Sc-Mo-Ru compound Sc4MoRu5 [P4/mmm]
functional: ML-r2SCAN meta-GGA
plasma frequency: 4.98 eV

Si0.59La0.19Ca0.18Zn0.04O1.685 glass
functional: ML-r2SCAN with HSE06's shift
remark: a learned potential made the glass; this method failed a lab check
estimated Tauc gap: 6.46 eV

iridium indium silicide (Ir5InSi4) [P4/mmm]
functional: ML-r2SCAN meta-GGA
energy of formation: -0.59 eV per atom

amorphous Fe44Hf41Si15 oxide
functional: ML-r2SCAN with HSE06's shift
remark: a learned potential made the glass; this method failed a lab check
estimated Tauc gap: 4.34 eV

Ba2Ca2BiSbO(100) surface [I4mm]
functional: ML-r2SCAN+rVV10
ionization potential: 3.19 eV

Ga0.41Sn0.21Si0.2Al0.18O1.705 glass
functional: ML-r2SCAN+rVV10
remark: a learned potential made the glass
formation energy: -2.32 eV/atom

Sr4AuIn [C2/c]
functional: ML-r2SCAN meta-GGA
remark: without LO-TO splitting
top optical phonon: 132 cm⁻¹

BL ScOCl
functional: ML-r2SCAN+rVV10
remark: this method failed a lab check
work of separation: 0.209 J/m²